formula & symmetry & method & effective mass of holes [m0] \\
\hline
cubic ScK$_{3}$F$_{6}$ & Pn$\bar{3}$ & ML-r2SCAN meta-GGA & 31.0 \\